Estimates for ideal, clean interfaces

Fm-3m TaN(100) on I4/mcm Zr2Si(101) | estimated r²SCAN+rVV10 | ideal work of separation: 2.52 J/m²
tetragonal Sr₃Ti₂O₇(001) with a L12 VRh₃(100) overlayer | estimated r²SCAN+rVV10 (remark: this method failed a lab check: work of separation) | ideal work of separation: 2.05 J/m²
hexagonal LiO(0001) with an AlB2-type ThNi₂(101̄1) overlayer | estimated r²SCAN+rVV10 (remark: this method failed a lab check: work of separation) | ideal work of separation: 5.33 J/m²
hexagonal SrAg₅(0001) with a cubic Laves phase ScNi₂(111) overlayer | estimated r²SCAN+rVV10 | ideal work of separation: 2.65 J/m²
P-3m1 SrMg2N2(0001) on P63/mmc Li3As(0001) | estimated r²SCAN+rVV10 | ideal work of separation: 1 J/m²
bcc Mo(100) with a hexagonal Nb₃Se₄(101̄0) overlayer | estimated r²SCAN+rVV10 | ideal work of separation: 2.52 J/m²
P4/mmm TiAlN2(001) [rock salt (100)] on Pnma YF3(010) | estimated r²SCAN+rVV10 (remark: this method failed a lab check: work of separation) | ideal work of separation: 0.98 J/m²
cubic RuAl(100) with a tetragonal Ti₅Se₄(110) overlayer | estimated r²SCAN+rVV10 | ideal work of separation: 3.11 J/m²
cubic CsBr(110) with a cubic BaF₂(110) overlayer | estimated r²SCAN+rVV10 | ideal work of separation: 0.58 J/m²
Rh(001) on C(001) (diamond structure) | estimated r²SCAN+rVV10 (remark: this method failed its lab check) | ideal work of separation: 4.01 J/m²
Pm-3m Ni3Si(100) on P6/mmm YCo5(0001) | estimated r²SCAN+rVV10 | ideal work of separation: 4.43 J/m²
tetragonal BaMoO₄(101) with an orthorhombic PtSi(011) overlayer | estimated r²SCAN+rVV10 (remark: this method failed a lab check: work of separation) | ideal work of separation: 0.83 J/m²
cubic TiN(100) with a monoclinic Ta₆S(001) overlayer | estimated r²SCAN+rVV10 | ideal work of separation: 2.37 J/m²
C40 NbGe₂(0001) with a cubic RuAl(100) overlayer | estimated r²SCAN+rVV10 | ideal work of separation: 5.2 J/m²
Pnma Co2Si(100) on P-62m Pd2Ge(10-10) | estimated r²SCAN+rVV10 | ideal work of separation: 4.53 J/m²
P63/mmc LiO(0001) on Pnma YFeO3(110) | estimated r²SCAN+rVV10 | ideal work of separation: 1.62 J/m²
anti-ThCr2Si2-type La₂BiO₂(101) with a cubic TaC(100) overlayer | estimated r²SCAN+rVV10 | ideal work of separation: 1.18 J/m²
cubic Cs₂TeBr₆(111) with a hexagonal AcCl₃(101̄0) overlayer | estimated r²SCAN+rVV10 | ideal work of separation: 0.21 J/m²
Ti(0001) on top of TiSi₂(111) (C54 type) | estimated r²SCAN+rVV10 (remark: this method has passed no lab check, and failed one on pairs that react) | ideal work of separation: 3.87 J/m²
cubic CoSi₂(110) with a tetragonal MnPd(001) overlayer | estimated r²SCAN+rVV10 | ideal work of separation: 3.51 J/m²
P63/mmc V2GaC(0001) on R-3m RbLaO2(10-14) | estimated r²SCAN+rVV10 (remark: this method failed a lab check: work of separation) | ideal work of separation: 0.8 J/m²
trigonal La₂O₂S(0001) with a cubic Ti₂C(111) overlayer | estimated r²SCAN+rVV10 (remark: this method failed a lab check: work of separation) | ideal work of separation: 2.2 J/m²
cubic HfN(100) with a tetragonal HfSiS(001) overlayer | estimated r²SCAN+rVV10 | ideal work of separation: 1.45 J/m²
cubic TiNiSn(100) with a cubic PbS(100) overlayer | estimated r²SCAN+rVV10 | ideal work of separation: 1.86 J/m²